At the ML-r2SCAN level, Ti4Co5Cu (P4/mmm) shows an E_form of -0.29 eV atom⁻¹.
At the ML-HSE06 level, the (11-26) surface of Al6Ge5 (R-3c) (from the bulk band edges) shows an IP of 4.85 eV.
At the ML-r²SCAN+U level, Ba4Y9V2Fe2Si4O32 (Iba2) (at 300 K) shows a lattice thermal conductivity κ_pure of isotopically pure material of 2.04 W/m·K.
According to ML-r²SCAN+rVV10 with HSE06 band edges, the DyNiSb(110) [F-43m]/GaN(100) [F-43m] interface (remark: 4f levels left out) has a band offset VBM(film) − VBM(substrate) of 2.04 eV.
At the ML-r2SCAN level, Cu2InAlTe2S2 (C2) shows a κL (avg., isotopically pure, 300 K, r2SCAN-BTE) of 5.1 W/m·K.
According to ML-r²SCAN+U, MoBiTaO6 (P4_2nm) (remark: without LO-TO splitting) has a highest Γ-point phonon frequency of 814 cm-1.
At the ML-r²SCAN with HSE06 band edges level, the N_O defect in Sr2CoTaO6 (Fm-3m) (in the growth that favours it most) (remark: further charges may be stable) shows a defect formation energy E^f for a mid-gap Fermi level of 3.22 eV.
At the ML-r2SCAN level, the (20-1) surface of Ti4Ga3Fe2O12 (C2) shows a surface formation energy of 0.85 J/m^2.
According to an ML model of the study of adsorption in HSE06+D4 (starting from r²SCAN's structures), the (102) facet of ordered Cd0.5Mg0.5Te (I-42d) has an adsorption energy of hydrogen from HSE06 with the D4 dispersion correction of 1.64 eV.
According to ML-r2SCAN, Hf2Rh2BiSb (Pc) has a low-frequency dielectric constant of 23.0.
At the ML-r²SCAN+rVV10 level, PtP2S6 (Ia-3) shows an E_form of -0.25 eV atom⁻¹.
At the ML-r2SCAN level, the (10-14) facet of LiZr2(AsO4)3 (R-3c) shows a surface formation energy of 0.81 J/m^2.
At the ML-HSE06+SOC level, the In0.625Ga0.375P/Si0.34375Ge0.65625 heterojunction, coherently strained to (001)-oriented Si0.75Ge0.25 (remark: this method failed a lab check) shows a band offset CBM(second layer) − CBM(first layer) of -0.05 eV.
At the ML-r²SCAN+rVV10 with HSE06 band edges level, the Sb_Pb defect in lead(II) sulfide (Fm-3m) (remark: further charges may be stable) shows a (0/-) CTL above the VBM of 0.88 eV.
At the ML-r²SCAN+rVV10 level, bilayer Cr (remark: this method failed a lab check) shows a separation work of 0.403 J/m^2.
At the ML-r²SCAN+rVV10 level, MnInBi (F-43m) shows a shear modulus of 14.5 GPa.
According to ML-r2SCAN, the AlP(110)/BePd interface has an interface energy per unit area of 0.95 J/m^2.
According to ML-HSE06+SOC, the In0.25Ga0.75Sb/InAs0.875Sb0.125 heterojunction, coherently strained to (001)-oriented Al0.375Ga0.625Sb (remark: this method failed a lab check) has a band offset VBM(first layer) − VBM(second layer) of 0.52 eV.
According to ML-r²SCAN+rVV10 with HSE06 band edges, Hf(0001) on a Sc2Si2O7(110) (thortveitite structure) substrate has a ΦBn of 1.34 eV.
At the ML-r²SCAN+rVV10 level, amorphous Sr17Sb7S64Te12 (remark: a learned potential made the glass) shows a density ρ of 3.70 g cm⁻³.
According to ML-r²SCAN+rVV10 with HSE06 band edges, Fddd TiSi2(001) on Fm-3m Na2Te(110) (remark: this method failed a lab check) has a ΦBn of 0.59 eV.
At the ML-HSE06+SOC level, the In0.125Ga0.875As/In0.25Ga0.75As heterojunction, coherently strained to (001)-oriented In0.4375Ga0.5625P (remark: this method failed a lab check) shows a band offset VBM(first layer) − VBM(second layer) of -0.05 eV.
According to ML-r²SCAN+rVV10 with HSE06 band edges, the PtTe–1L-MoSSe (Se side down) interface (remark: this method failed a lab check) has a ΦBn of 1.17 eV.
At the ML-r2SCAN level, the (021) surface of Er3Fe2Ge3 (Cmcm) shows a H adsorption energy (r2SCAN) of -0.93 eV.
At the ML-r²SCAN0 level, InMo3F12 (R-3m) shows an electronic dielectric constant of 2.37.
According to ML-r2SCAN, Re-doped Cu at 500 K has a Gibbs free energy of grain boundary segregation of -0.26 eV.
At the ML-r²SCAN+rVV10 level, C2/c Bi2Se3O10(100) on Fm-3m ScAs(100) (remark: this method failed a lab check) shows an interface separation energy of 0.78 J/m^2.
At the ML-r²SCAN+rVV10 level, zinc indium gallium tungsten oxide glass (Zn0.59In0.18Ga0.12W0.11O1.37) (remark: a learned potential made the glass) shows an elastic modulus of 90 GPa.
According to ML-r²SCAN+U, YbCu3O2 (P-3m1) has an E_form of -1.34 eV atom⁻¹.
At the ML-r2SCAN level, sodium silicon boron oxide glass (Na0.47Si0.38B0.15O1.22) (remark: a learned potential made the glass) shows an εs of 5.74.
According to ML-r²SCAN+rVV10, the (100) facet of CoZn2In (Pmmn) has a WF of 4.47 eV.
According to ML-r²SCAN with HSE06's shift, As-Te-Se glass (27 at.% Te and 20 at.% Se, balance As) (remark: a learned potential made the glass; this method failed a lab check) has an estimated Tauc gap of 0.91 eV.